Compound  Space group  Theory  Remark  Result
CuS on 3C-SiC(001)  -  ML-r²SCAN  -  areal energy density of the interface 0.87 J m-2
non-crystalline GeSbTe (atomic ratio Ge:Sb:Te = 15:18:67)  -  ML-r²SCAN+rVV10  a learned potential made the glass  dens. 5.67 g/cm^3
Ta4W3Pt  F-43m  ML-r²SCAN  -  ρ(300 K) 20.0 micro-ohm cm
non-crystalline Al–Si–Ta–O (23.6 at.% Al, 6.5 at.% Si, 6.2 at.% Ta and 63.8 at.% O)  -  ML-r²SCAN  a learned potential made the glass  static k value 8.7